Estimates from a network trained on simulations for real and hypothetical materials (not simulated directly).

| Formula | Space group | System | Method | Remark | Result |
|---|---|---|---|---|---|
| Sc<sub>3</sub>Ge<sub>4</sub>TeRh<sub>2</sub> | P-6m2 | - | ML-r2SCAN | - | shear elastic modulus 41.4 GPa |
| monolayer Sb2Te3 on NiTe2 | - | - | ML-r²SCAN+rVV10 with HSE06 band edges | this method failed a lab check | n-type Schottky barrier 0.04 eV |
| Rb3ReO5 | P-3 | (0001) surface | ML-r2SCAN | - | γ<sub>surf</sub> 0.20 J/m2 |
| La<sub>2</sub>W<sub>16</sub>Cu | I4/mmm | - | ML-r2SCAN | - | estimated E<sub>gap</sub> 0.00 eV |
| Be<sub>3</sub>ZnIn<sub>4</sub>As<sub>4</sub>Se<sub>4</sub> | P222<sub>1</sub> | (201) facet | ML-r²SCAN+rVV10 | - | γ<sub>surf</sub> 0.71 J/m2 |
| monolayer ZrS3 on TiS2 | - | - | ML-r²SCAN+rVV10 with HSE06 band edges | this method failed a lab check | n-type Schottky barrier 1.20 eV |
| a-Si<sub>0.53</sub>Mg<sub>0.47</sub>O<sub>x</sub>N<sub>y</sub> (N/(N+O) = 0.37) | - | - | ML-r2SCAN | a learned potential made the glass | estimated gap with tail states 3.20 eV |
| Bi<sub>3</sub>InSn<sub>2</sub>Se<sub>8</sub> | C2/m | - | ML-r²SCAN+rVV10 | without LO-TO splitting | maximum zone-center phonon frequency (no LO-TO splitting) 188 cm-1 |